According to ML-r2SCAN+rVV10, magnesium(0001)/1L-BiOCl has a W_ad (unrelaxed) of 0.3 J m⁻².